Estimates from a network trained on simulations for possibly hypothetical materials (not simulated directly)

1. Sc3Te4 (space group I-43m), (100) surface: ML-BEEF-vdW, on RPBE's structures O adsorption energy (BEEF-vdW) -1.93 eV
2. Ti63BiPRu3 (space group P-3m1), Ru/P site exchange, charge: 0: ML-r2SCAN energy required to interchange two atoms on nearby lattice sites 0.13 eV
3. CeHf3O8 (space group P-1): ML-r2SCAN hole mass 2.84 m₀
4. a-Nb85H15 (density 2.391 g/cm³): ML-r2SCAN (remark: a learned potential made the glass) static k value 16.9
5. NiMnO3 (space group R3c): ML-r2SCAN+U K0 219 GPa
6. Cu(Tc) alloy at 800 K: ML-r2SCAN free energy of solute segregation to grain boundaries -0.29 eV
7. Sm4N2S3 (space group C2/m): ML-r2SCAN ion-clamped dielectric constant 6.10
8. RhPO4 (space group C2): ML-r2SCAN E_form -1.70 eV/atom
9. a-Ge17Sb20Se61S2: ML-r2SCAN (remark: a learned potential made the glass) static k value 14.1
10. P63/mmc Ti2AlN(10-10) on F-43m InP(110): ML-r2SCAN+rVV10 (remark: this method failed a lab check) work of separation W_sep 1.18 J/m²
11. Ba0.5Sr0.5Hf0.25Sn0.75O3/KTaO3 heterostructure, coherently strained to (001)-oriented Ba0.5Ca0.5Hf0.5Ti0.5O3: an ML model of a dielectric-dependent hybrid+SOC (remark: this method failed a lab check) valence band offset (Ba0.5Sr0.5Hf0.25Sn0.75O3 relative to KTaO3) -0.43 eV
12. TiV2B4 (space group Immm), (101) slab: ML-r2SCAN work function Φ 4.26 eV